# Surrogate-model predictions for possibly hypothetical materials (not simulated directly)

At the ML-r²SCAN with HSE06 band edges level, the Y_{Ca} defect in Ca2Al2Hf2O9 in No. 60 (remark: further charges may be stable) shows a transition level above valence band (+1/0) of 6.0 eV.